Surrogate-model predictions

## TaC(100) deposited on PtIn$_{2}$(110)
estimated r2SCAN+rVV10 results
work of interfacial separation: 1.5 J m-2

## Ta$_{5}$Ge$_{3}$(101) deposited on AuZn(110)
estimated r2SCAN+rVV10 results
work of interfacial separation: 2.6 J m-2

## Pd(100) deposited on Ta$_{2}$AlC(0001)
estimated r2SCAN+rVV10 results
work of interfacial separation: 5.9 J m-2

## Zr$_{5}$Ge$_{3}$(10-10) deposited on Sb$_{2}$Se$_{3}$(101)
estimated r2SCAN+rVV10 results
remark: this method failed a lab check: work of separation
work of interfacial separation: 2.8 J m-2